{"formula": "MgCaSrF6", "sg": "P63, hexagonal", "xc": "ML-DFT-HSE06", "high-frequency dielectric constant": 2.0}
{"formula": "Mg2TaN3", "sg": "Cmc21", "xc": "ML-DFT-HSE06", "high-frequency dielectric constant": 4.7}
{"formula": "AuRbF4", "sg": "I4/mcm, tetragonal", "xc": "ML-DFT-r2SCAN", "high-frequency dielectric constant": 2.3}
{"formula": "Ga3ScB3AsO12", "sg": "P212121, orthorhombic", "xc": "ML-r2SCANh", "high-frequency dielectric constant": 3.5}